Estimates for ideal, clean interfaces

[ML-estimated r2SCAN+rVV10] I4/mmm In(110) on P4/nmm LaOBr(001) (remark: this method failed a lab check: work of separation): work of separation = 0.24 J/m²
[ML-estimated r2SCAN+rVV10] hexagonal MoSe₂ (0001)/cubic Cs₂TeCl₆ (111) stack: work of separation = 0.24 J/m²
[ML-estimated r2SCAN+rVV10] α-MoB (001)/trigonal Ge₂Sb₂Te₅ (0001) stack (remark: this method failed a lab check: work of separation): work of separation = 1.02 J/m²
[ML-estimated r2SCAN+rVV10] hexagonal La (0001)/trigonal CaI₂ (0001) stack (remark: this method failed a lab check: work of separation): work of separation = 0.28 J/m²
[ML-estimated r2SCAN+rVV10] P63/mmc Ru(0001) on I41/amd YSi2(001): work of separation = 4.2 J/m²
[ML-estimated r2SCAN+rVV10] I41/amd ThCl4(001) on I4/mmm Ba2SnO4(001): work of separation = 0.76 J/m²
[ML-estimated r2SCAN+rVV10] perovskite CaSnO₃ (100)/rhombohedral LaAlO₃ (101̄4) stack: work of separation = 3.76 J/m²
[ML-estimated r2SCAN+rVV10] P-31m Ta2N(10-10) on Pm-3m TbZn(110): work of separation = 3.16 J/m²